# Estimates from a network trained on simulations for known or invented materials

formula; space group; method; bulk modulus [GPa]
Ca5MoSe2O13; No. 155; ML-r2SCAN meta-GGA; 101